A fitted model's guesses for materials that may not exist

Crystal, Symmetry, Theory, Remark, Result
Zr5Ge2C3, R-3m, ML-DFT (PBEsol), -, phonon-limited resistivity at 300 K 20.7 μΩ cm
Ag2AlBO4, P-42m, ML-PBE0, -, static dielectric constant 8.9
(111) PtAl surface, Pnma, ML-r2SCAN meta-GGA, -, surface energy 1.57 J/m²
"amorphous gallium-barium-germanium-selenium (29 at.% Ga, 22 at.% Ba, 8 at.% Ge and 41 at.% Se)", -, ML-r2SCAN+rVV10, a learned potential made the glass, density 5.02 g/cm³
nickel antimonide/F-terminated diamond(001) stack, -, ML-r2SCAN with HSE06 band edges, this method failed a lab check, electron barrier 1.65 eV
(001) Zn3Cd2HgTe6 surface, Cmm2, ML-r2SCAN meta-GGA, -, surface energy 0.28 J/m²
(102) CdLa2GeN4 surface, I-42m, ML-r2SCAN meta-GGA, -, ionization energy 3.51 eV
LiBaLuS3, Cmcm, ML-r2SCAN meta-GGA, -, electronic permittivity by r2SCAN 5.05
LaLuMn2Ge4, Ama2, ML-r2SCAN meta-GGA, without LO-TO splitting, highest zone-center phonon 276 cm⁻¹
CaAu5/zinc oxide (000-1) stack, -, ML-r2SCAN with HSE06 band edges, this method failed a lab check, electron barrier 0.13 eV
amorphous La52Si35Al13 oxynitride with 20% N, -, ML-r2SCAN meta-GGA, a learned potential made the glass, predicted gap with tail states 3.34 eV
Sr6Al7O16, I-43d, ML-r2SCAN meta-GGA, -, bulk modulus 99 GPa